At the ML-r²SCAN+rVV10 level, the (101) face of Ni$_2$BaSb$_4$ (Fddd, No. 70) shows an E$_{vac}$ − E$_F$ of 3.92 eV.
According to ML-r2SCAN, PtW$_2$ (P6$_3$/mmc, No. 194) has an ω$_p$ of 4.88 eV.
According to ML-HSE06, LiCu2Bi8Sb (P3m1) has an estimated E$_{gap}$ of 0.00 eV.
According to ML-r²SCAN with HSE06 band edges, a substitutional P impurity at the Ge site in ordered Sn$_{0.5}$Ge$_{0.5}$O$_2$ (I4$_1$md, No. 109) (defect formation energy minimized over growth conditions) (remark: further charges may be stable) has a midgap formation energy of -0.28 eV.
According to ML-r2SCAN, the (12$\bar{3}$2) face of Mo$_6$CaO$_{12}$ (R$\bar{3}$, No. 148) has an ionization potential (IP) of 5.19 eV.
According to ML-r²SCAN+rVV10 with HSE06 band edges, cubic Pd$_{16}$S$_7$(110) on an orthorhombic ThS$_2$(100) substrate (remark: this method failed a lab check) has a Schottky barrier Φ$_n$ of 0.18 eV.
According to ML-r2SCAN, the (110) surface of Ba3Rh2 (P4/mbm) has a surface energy of 0.45 J m-2.
According to ML-r2SCAN, RhZr$_2$B (P4/mmm, No. 123) has a ΔH$_f$ of -0.69 eV/atom.